Within ML-r2SCAN+rVV10, La6MnSb2 (space group P-62m, No. 189) is found to have a formation energy with spin-orbit coupling of -0.7 eV/atom.

Within ML-r2SCAN, Sr2LaPt2 (space group Immm, No. 71) is found to have a permittivity at 633 nm (ε1) of -3.

Within ML-r2SCAN, Ac4Y2In6Sn9Bi12 (space group P-62m, No. 189) is found to have a states at Fermi level with spin-orbit coupling of 0.41 per eV per atom.

SrVS2 (space group P21/c, No. 14) was studied in ML-r2SCAN+rVV10, where its distance to the next valence band equals 0.00 eV.